# Output of a DFT surrogate for known or invented materials

We ran ML-r²SCAN on Bi1 K1 P2 S6 in P21 and found that its predicted minimum direct band gap is 2.69 eV.
When MgV2Rh9 in P4/mmm is calculated with ML-r²SCAN, the position of the reflectivity dip is 496 nm.
We ran ML-r²SCAN on Ga5 Nb8 Pt3 Si15 Sn1 in Fmmm and found that its absorptive part ε2 of the interband dielectric function averaged from 800 to 2500 nm is 30.6.
When XeNO3Cl in Pc is calculated with ML-r2SCAN+rVV10 shifted to the HSE06 gap, the V-number is 17.3.